Estimates, from a fitted model

Columns: ML-estimated band gap [eV]; ML-estimated highest phonon frequency [cm⁻¹]; ML-estimated melting point [K]; ML-estimated coefficient of thermal conductivity [W/(m K)]
Si2Ge3P2Os2: 1.0 501 1400 6.8
RbHoTe2: 2.4 145 1600 1.58
Mn0.8Re2.2O7Cl7: 1.9 1050 450 1.54
BaCeSn2S0.04Se5.96: 1.2 242 1300 0.495
rubidium platinum bromide Rb2PtBr6: 1.8 238 800 0.65
barium calcium oxide Ba0.1Ca0.9O: 6.2 438 2600 6.5
Ag2GeHgS4: 1.8 401 1100 0.51
cerium thulium yttrium sulfide CeTm0.85Y0.15S3: 1.4 323 1900 1.06
GaSb0.42As0.58: 0.79 261 1100 12.2
Ca0.2Sr0.8HfV2O8: 2.9 956 1800 3.14
magnesium cadmium selenide Mg0.94Cd0.06Se: 4.1 270 1600 2.68
osmium vanadium sulfide OsVS: 0.43 420 1900 9.8
Mn0.3Zn0.7GeN2: 2.8 818 1600 10.9
Eu2Si0.9Ge0.1B2O8: 3.6 1174 1700 5.5
PbIBr: 2.9 141 650 0.491
RbScMo2O8: 3.9 969 1400 2.48
Cu2N2O7: 3.0 1545 600 2.15
CaFeRuO4: 0.9 666 1600 4.06
sodium calcium cadmium antimonide Na1.47Ca1.53CdSb2: 0.9 212 1200 1.19
O7RuSbSr3: 1.6 745 1900 1.87
Rb3Bi1.03Sb0.97Br9: 2.3 207 850 0.277
O9RbSmTb2Ti2: 3.6 797 2000 1.52
Pr0.95Nd0.05IO: 4.3 465 1600 2.17
thallium iron tin selenide Tl2FeSn3Se8: 1.1 248 880 0.57